Estimates, from a fitted model

For each compound: ML-estimated characteristic Debye temperature [K]; ML-estimated bulk modulus [GPa]; ML-estimated melting point T_m [K]
CuMg4C2Y13: 296 55 1346
Ca₃Fe₄Si₄: 419 80 1507
PtSiSm [P6₃/mmc, #194]: 256 140 1988
Cd2GeS4: 236 44 1253
Nb₄Al₉Te₁₈As₆: 232 35 1239
SmCdPO: 321 100 1808
Sr₃Ta₂HgO₉: 327 130 1922
Pt3Au [P63/mmc]: 223 250 1676